Surrogate-model predictions

compound; functional; remark; ideal work of separation [J m⁻²]
cubic HfMo2(111) on tetragonal MnPt(110); ML-r2SCAN+rVV10; -; 4.35
cubic TmIn3(110) on orthorhombic Hf3AlN(010); ML-r2SCAN+rVV10; -; 3.3
hexagonal Ti(10-11) on cubic HfIr3(100); ML-r2SCAN+rVV10; -; 7.15
hexagonal Ru(10-10) on tetragonal BaAu2O4(110); ML-r2SCAN+rVV10; this method failed a lab check: work of separation; 2.4